# Neural-network predictions

[ML-r2SCAN+rVV10] WFeBi2 (P4/nmm): predicted band gap = 0.00 eV
[ML-r2SCAN on a learned potential's paths] Ti6C5Se (P31m), Se migration by the interstitial mechanism, path: the easiest: migration barrier = 0.70 eV
[ML-r2SCAN+rVV10 with HSE06 band edges] X2 oxyorthosilicate-type Y2SiO5(001)–Au(001) interface: electron barrier height = 4.09 eV
[ML-DFT (r2SCAN)] PdGeSe (Pca21, no. 29): total (electronic + ionic) dielectric constant = 34.0
[ML-DFT (r2SCAN)] Li4Ba3Si2N6 (Cm): shear modulus of elasticity = 42.4 GPa
[ML-DFT (r2SCAN)] Mn6SiSe5 (C2/m), neutral Se vacancy, Se-rich: ΔE_f = 3.21 eV
[ML-r2SCAN+rVV10] La6GeSb2S3 (C2/m, no. 12): formation energy from the elements = -1.90 eV per atom
[ML-DFT (r2SCAN)] scandium gallium silicide (ScGa2Si4) (Fddd, no. 70), (133) surface: vacuum work function = 4.36 eV
[ML-r2SCAN+rVV10 with HSE06 band edges] AgGaSe2(101) (I-42d)/CaZrO3(100) (Pnma) junction: valence band lineup (AgGaSe2 measured from CaZrO3) = 2.52 eV
[ML-DFT (r2SCAN)] amorphous Si82Ta18 oxynitride with 29% N (remark: a learned potential made the glass): formation energy per atom (ΔE_f) = -2.27 eV per atom
[ML-DFT (r2SCAN)] (Ac,Rb)O_x-inserted amorphous SiO2/HfO2 (inserted cations: 75% Ac, 25% Rb) (remark: a learned potential made the glass; this method failed a lab check; the HfO2 is largely crystalline): ΔV_T = -0.961 V
[ML-DFT (r2SCAN)] amorphous Ga62Ta38 oxynitride with 12% N (remark: a learned potential made the glass): formation energy per atom (ΔE_f) = -2.36 eV per atom
[ML-DFT (r2SCAN)] vanadium nitride (V3N2) (R-3c, no. 167): formation energy from the elements = -1.14 eV per atom
[ML-r2SCAN with HSE06 band edges] bismuth sulfide (Bi2S3) (Pbcn, no. 60), S_i defect (remark: further charges may be stable): (0/+) level relative to the valence band maximum = 0.82 eV
[ML-hybrid DFT (HSE06)] CdBe2Si2O7 (Pmn21, no. 31): predicted band gap = 5.53 eV
[an ML model of the study of adsorption in HSE06 (starting from r2SCAN's structures)] Ti2W7N10 (Pm), (001) surface: HSE06 ΔE_ads(N) = -0.57 eV
[ML-DFT (r2SCAN)] molybdenum copper ruthenium oxide (MoCu3Ru4O12) (Im-3, no. 204), Cu_Ru–Ru_Cu double antisite, charge: 0: defect formation energy E_form of a closely spaced antisite pair = 1.12 eV
[ML-DFT (r2SCAN)] nickel zinc platinum oxide (Ni3ZnPtO6) (R-3c, no. 167): total (electronic + ionic) dielectric constant = 13.2
[ML-DFT (r2SCAN)] Zr2CuPb2 (C2/m), (110) surface: E_surf = 1.00 J m-2
[ML-DFT-PBEsol] Sr-Mn-Sn compound Sr2MnSn6 (Cmce, no. 64), (112) surface: E_surf = 0.74 J m-2
[ML-DFT (r2SCAN)] SnHf electrode on a-HfO2, with 2 interfacial O atoms per nm² (remark: a learned potential made the glass): unrelaxed W_ad = 2.82 J m-2
[ML-r2SCAN+rVV10] Ta-ended 211 MAX-type Ta2AlC(0001)–Cu(001) interface (remark: this method failed a lab check): interfacial cleavage energy = 4.46 J m-2
[ML-hybrid DFT (HSE06)] sodium technetium oxide (Na2Tc4O9) (P-3c1, no. 165): predicted band gap = 2.75 eV
[ML-DFT (r2SCAN)] ZrCu on amorphous ZrO2 (remark: a learned potential made the glass; this method failed a lab check): effective workfunction Φ_eff = 3.73 eV